| compound | symmetry | system | method | remark | result |
|---|---|---|---|---|---|
| AuPSe | Pca21 | - | ML-r²SCAN | - | electronic dielectric permittivity ε_el (r2SCAN meta-GGA) 16 |
| Sn3BiP | Pm-3m | - | ML-r2SCAN+rVV10 | - | incompressibility 60 GPa |
| InAuZr | P-62m | - | ML-r²SCAN | - | plasma frequency ω_p 1.6 eV |
| V2HfTe(310) | P42/n | - | ML-r²SCAN | - | workfunction 3.6 eV |
| FeYN2 | I-42d | - | ML-r²SCAN | - | low-frequency dielectric constant 21 |
| pabstite (SnBaSi3O9) | - | Al substitutional on Si | ML-HSE06 | further charges may be stable | (0/−) thermodynamic transition level above the valence band edge 1.1 eV |
| 1L-PdSe2 contacted by NiSi2(110) | - | - | ML-r2SCAN+rVV10 | - | work per unit area to rigidly separate the interface 1.5 J/m² |
| Cu6Cd5Al | P2/m | - | ML-PBEsol | - | electrical resistivity at 300 K 5 μΩ·cm |
| amorphous Y32.7Ta3.8Al1.9O61.5 | - | - | ML-r2SCAN+rVV10 | a learned potential made the glass | E 115 GPa |
| In4Mg2HgSe9(001) | C2 | - | ML-r2SCAN+rVV10 | - | surface energy σ 0.6 J/m² |
| Ir(001) on a zinc blende-type BN(110) substrate | - | - | ML-r2SCAN+rVV10 with HSE06 band edges | - | Schottky barrier Φ_n 3.4 eV |
| c-BN(110) with an ErAs overlayer | - | - | ML-r²SCAN | - | specific interface energy γ_i 3.3 J/m² |
| Y2AsAu3Se5S2 | Pmn21 | - | ML-r²SCAN | - | electronic dielectric permittivity ε_el (r2SCAN meta-GGA) 9 |
| VBO4 | C2221 | - | ML-r²SCAN | - | low-frequency dielectric constant 5.8 |
| antiperovskite BiMg3N | - | at 300 K | ML-r²SCAN | - | lattice thermal conductivity without isotope scattering 7 W m⁻¹ K⁻¹ |
| Bi3PrSe6 | P21/m | - | ML-r2SCAN+rVV10 | - | low-frequency dielectric constant 34 |